Values estimated by a neural network for materials that may not exist.

Q: What does ML-HSE06 give for the (011) surface of ZnNbF6 in Pmn21 (from the bulk band edges)?
A: The ionization potential is 6.53 eV.

Task: estimate the ML-HSE06 result for a (110)-oriented Cs2AgS3C3P3 surface in P2_1/c, no. 14 (from the bulk band edges).
Answer: ionization potential 5.14 eV

Task: estimate the ML-HSE06 result for a-S-Ge-Te (23 at.% Ge and 12 at.% Te, balance S) (remark: a learned potential made the glass).
Answer: estimated gap without tail states 2.63 eV

Q: What does ML-r²SCAN give for a (010)-oriented ZnRh3Ca3 surface in Cmcm, no. 63?
A: The surface energy is 0.93 J/m².

Q: What does ML-r²SCAN give for Na2Tm2B2TeO10 in P21/c?
A: The electronic permittivity is 3.16.

Q: What does ML-r²SCAN give for the (11-20) surface of Th6MnTl2 in P-62m?
A: The adsorption energy of OOH by r2SCAN is 1.50 eV.

Task: estimate the ML-PBEsol result for Ni3AgCa in I4mm, no. 107.
Answer: resistivity at 300 K 11.3 μΩ cm

Task: estimate the ML-r²SCAN result for Rh3Zr4 in R-3, no. 148.
Answer: bulk modulus 151 GPa